Properties predicted by machine learning for possibly hypothetical materials.

ML-r2SCAN+rVV10 run on RaInFeBiAsH2 (space group #12) finished: hole density of states mass = 1.91 m_e
ML-r2SCAN run on LaCd2BiS4 (space group #14) finished: hole density of states mass = 1.34 m_e
ML-r2SCAN+rVV10 run on Y2TeSe2 (space group #160) finished: hole density of states mass = 1.04 m_e
ML-r2SCAN+rVV10 run on hafnium tetrabromide (HfBr4) (space group #13) finished: hole density of states mass = 4.5 m_e
ML-r2SCAN+U run on Sr5MnSb2O11 (space group #63) finished: hole density of states mass = 5.8 m_e
ML-r2SCAN run on ordered K0.5Na0.5TaO3 (space group #15) finished: hole density of states mass = 7.1 m_e
ML-r2SCAN+rVV10 run on AlRhO3 (space group #36) finished: hole density of states mass = 6.7 m_e
ML-r2SCAN+rVV10 run on Rb3PSe16 (space group #203) finished: hole density of states mass = 6.8 m_e